Machine-learning estimates, not calculations

With ML-estimated HSE, we obtain for an Al–H defect pair (Al_Ga–H_i) in cubic GaAs a binding energy of the complex (positive means attraction) for neutral defects of 0.08 eV.
With ML-estimated HSE, we obtain for Be on In's site next to Sb on In's site in zinc-blende InP (F-43m) a binding energy of the complex (positive means attraction) for Fermi energy at mid-gap of 0.57 eV.
Calculations on a Cr–Li defect pair (Cr_i–Li_i) in w-AlN with ML-predicted HSE yield a binding energy of the complex (positive means attraction) for Fermi energy at mid-gap of -0.28 eV.
With surrogate HSE, we obtain for a N–O defect pair (N_C–O_C) in cubic diamond (C) a binding energy of the complex (positive means attraction) for N_C^0 + O_C^- ⇌ (N_C-O_C)^- of 4.43 eV.
Calculations on N on O's site next to N on O's site in monoclinic HfO2 (P21/c) with ML-predicted HSE yield a binding energy of the complex (positive means attraction) for N_O^2+ + N_O^2+ ⇌ (N_O-N_O)^4+ of 2.91 eV.
With surrogate HSE, we obtain for a F–F defect pair (F_As–F_i) in CuAu-I ordered In0.5Ga0.5As (alloy in an ordered configuration) a binding energy of the complex (positive means attraction) for F_As^2+ + F_i^- ⇌ (F_As-F_i)^+ of 1.91 eV.
With ML-predicted HSE, we obtain for Cl on As's site next to Si on B's site in cubic BAs (F-43m) a binding energy of the complex (positive means attraction) for Cl_As^0 + Si_B^+ + 2 e⁻ ⇌ (Cl_As-Si_B)^- of 1.02 eV.
With surrogate HSE, we obtain for a Cu–P defect pair (Cu_Hf–P_Hf) in monoclinic ordered Hf0.5Zr0.5O2 (#7) (alloy in an ordered configuration) a binding energy of the complex (positive means attraction) for Cu_Hf^- + P_Hf^+ ⇌ (Cu_Hf-P_Hf)^0 of 0.92 eV.
Calculations on a Sc–Na defect pair (Sc_Ga–Na_i) in hexagonal GaN with ML-estimated HSE yield a binding energy of the complex (positive means attraction) for Sc_Ga^0 + Na_i^+ ⇌ (Sc_Ga-Na_i)^+ of 0.11 eV.
With estimated HSE, we obtain for a vacancy–Na defect pair (V_Ge–Na_i) in Ge-I a binding energy of the complex (positive means attraction) for V_Ge^2- + Na_i^+ ⇌ (V_Ge-Na_i)^- of 0.97 eV.
Calculations on a C–Na defect pair (C_O–Na_i) in cuprite (Cu2O) with ML-predicted HSE yield a binding energy of the complex (positive means attraction) for Fermi energy at the conduction band edge of 1.39 eV.
Calculations on a Cl–O defect pair (Cl_O–O_i) in wurtzite ZnO (#186) with ML-predicted HSE yield a binding energy of the complex (positive means attraction) for Cl_O^+ + O_i^0 ⇌ (Cl_O-O_i)^+ of -0.12 eV.
With estimated HSE, we obtain for N on O's site next to Y on Ga's site in β-Ga2O3 (C2/m) a binding energy of the complex (positive means attraction) for N_O^+ + Y_Ga^0 ⇌ (N_O-Y_Ga)^+ of -0.28 eV.
Calculations on B on C's site next to Co on C's site in 4H-SiC (P63mc) with ML-estimated HSE yield a binding energy of the complex (positive means attraction) for B_C^- + Co_C^- ⇌ (B_C-Co_C)^2- of -0.27 eV.
With ML-predicted HSE, we obtain for Br on O's site next to Mo on Ti's site in rutile TiO2 (P42/mnm) a binding energy of the complex (positive means attraction) for Fermi level at the host's own trapped hole's level of -0.36 eV.
Calculations on a B–La defect pair (B_Si–La_Si) in zircon (ZrSiO4) with estimated HSE yield a binding energy of the complex (positive means attraction) for B_Si^- + La_Si^0 ⇌ (B_Si-La_Si)^- of 1.04 eV.
Calculations on a Na–Nb defect pair (Na_B–Nb_B) in h-BN with ML-estimated HSE yield a binding energy of the complex (positive means attraction) for Na_B^0 + Nb_B^2+ ⇌ (Na_B-Nb_B)^2+ of 1.79 eV.
Calculations on a pair made of B incorporated on the Zn sublattice and a Zn interstitial in InGaZnO4 (indium gallium zinc oxide) (P2/m, no. 10) (an ordered alloy) with ML-HSE yield a binding energy of the complex (positive means attraction) for B_Zn^+ + Zn_i^2+ ⇌ (B_Zn-Zn_i)^3+ of 0.09 eV.
Calculations on a Nb–vacancy defect pair (Nb_Mo–V_S) in molybdenite (MoS2) (#194) with ML-HSE yield a binding energy of the complex (positive means attraction) for Nb_Mo^- + V_S^- ⇌ (Nb_Mo-V_S)^2- of -0.51 eV.
With ML-estimated HSE, we obtain for a Ge–I defect pair (Ge_Si–I_O) in α-quartz SiO2 a binding energy of the complex (positive means attraction) for Ge_Si^0 + I_O^+ ⇌ (Ge_Si-I_O)^+ of 0.47 eV.
With ML-HSE, we obtain for a Be–Be defect pair (Be_Al–Be_Al) in corundum (Al2O3) a binding energy of the complex (positive means attraction) for Be_Al^+ + Be_Al^+ ⇌ (Be_Al-Be_Al)^2+ of 0.71 eV.
With estimated HSE, we obtain for a P–Zn defect pair (P_N–Zn_Si) in β-Si3N4 (#176) a binding energy of the complex (positive means attraction) for Fermi energy at the valence band edge of 5.31 eV.
Calculations on a Pd substitutional complexed with a vanadium substitutional in c-Si with surrogate HSE yield a binding energy of the complex (positive means attraction) for Pd_Si^0 + vanadium_Si^0 ⇌ (Pd_Si-vanadium_Si)^0 of 1.08 eV.
Calculations on a Br–Sc defect pair (Br_O–Sc_Mg) in cubic MgO (#225) with ML-HSE yield a binding energy of the complex (positive means attraction) for neutral defects of 1.08 eV.
With ML-HSE, we obtain for a C–F defect pair (C_i–F_i) in 2H-WSe2 (#194) a binding energy of the complex (positive means attraction) for neutral defects of 1.9 eV.
Calculations on an Al–Ni defect pair (Al_Zn–Ni_i) in cubic ZnTe with ML-estimated HSE yield a binding energy of the complex (positive means attraction) for Al_Zn^+ + Ni_i^+ ⇌ (Al_Zn-Ni_i)^2+ of -0.3 eV.
With ML-predicted HSE, we obtain for interstitial H next to interstitial Mn in monoclinic ZrO2 (P21/c) a binding energy of the complex (positive means attraction) for H_i^- + Mn_i^0 ⇌ (H_i-Mn_i)^- of 0.36 eV.
With ML-predicted HSE, we obtain for a vacancy–K defect pair (V_Si–K_i) in sinoite (Si2N2O) a binding energy of the complex (positive means attraction) for V_Si^4- + K_i^+ ⇌ (V_Si-K_i)^3- of 4.92 eV.
Calculations on a Sb–Cr defect pair (Sb_Sn–Cr_i) in tetragonal rutile SnO2 with ML-estimated HSE yield a binding energy of the complex (positive means attraction) for Fermi energy at the valence band edge of -1.16 eV.